Estimates, from a fitted model

# ML-estimated enthalpy of formation ΔH_f [eV/atom]; ML-estimated coefficient of linear thermal expansion [ppm/K]; ML-estimated shear modulus [GPa]; ML-estimated thermal conductivity [W/(cm K)]
IN | 0.57, 43.2, 6.3, 0.026
Cs3DyCo3Cl12 | -1.81, 25.5, 9, 0.0072
DyBe2 | -0.12, 10.5, 50, 0.20
Mn3Ti3P4 | -0.98, 12.2, 90, 0.072
TiGaCu2 | -0.29, 14.5, 57, 0.31
KAlBr4 | -1.67, 33.8, 5.0, 0.0058
SrCr2IrPbO7 | -1.98, 9.3, 68, 0.021
Ti3Cr6Ga8 | -0.28, 13.3, 72, 0.052
EuRu (space group Pm-3m, no. 221) | -0.11, 15.5, 30, 0.15
SrNi2 | -0.09, 15.5, 32, 0.19
MoOs0.001Se1.999 | -0.80, 8.6, 33, 0.31
Ba6Cu2GeSSe8 | -1.65, 15.0, 22, 0.0063
KCaBr3 | -2.27, 32.5, 10, 0.010
AlNiIO4 | -1.78, 11.9, 47, 0.033
Dy2Sb7Sn2 | -0.52, 13.7, 27, 0.09
CrTeI | -0.47, 18.8, 15, 0.023